Surrogate-model predictions

| Formula | Theory | Remark | Work of separation W_sep [J m-2] |
|---|---|---|---|
| Mo3Ge(100) with a TaSe3(10-2) overlayer | ML-estimated r2SCAN+rVV10 | - | 2.2 |
| Hf(0001)/CuAl2-structured Ta2B(101) interface | ML-estimated r2SCAN+rVV10 | this method has passed no lab check, and failed one on pairs that react | 4.5 |
| P4/mmm MnAl(001) on Fm-3m TaC(100) | ML-estimated r2SCAN+rVV10 | - | 3.1 |
| ZrTe(10-10) with a Ru(10-11) overlayer | ML-estimated r2SCAN+rVV10 | - | 2.1 |